# Neural-network predictions for known or invented materials (not simulated directly)

When La3SrSn2Sb [Immm] is calculated with ML-r2SCAN, the ρ × λ (worst axis) is 181 ×10⁻¹⁶ Ω m². We ran ML-r2SCAN on HfZr3GaCu5Sn2C [P1] and found that its ρ × λ (worst axis) is 45.1 ×10⁻¹⁶ Ω m².